Machine-learning estimates, not calculations

[ML-r2SCAN+rVV10] Cr(110) on IrO2(101) (rutile structure) (remark: this method has passed no lab check, and failed one on pairs that react): work of separation = 4.88 J/m²
[ML-r2SCAN+rVV10] Ga(010)/B-ended aluminium diboride-structured ScB₂(11−21) (remark: this method has passed no lab check, and failed one on pairs that react): work of separation = 2.5 J/m²
[ML-r2SCAN+rVV10] Fd-3m PrMg2(110) on P-4m2 InGaSb2(100) [zincblende (110)] (remark: this method failed a lab check: work of separation): work of separation = 1.94 J/m²
[ML-r2SCAN+rVV10] Fm-3m Ca(110) on F-43m LiZnN(110) (remark: this method failed a lab check: work of separation): work of separation = 1.47 J/m²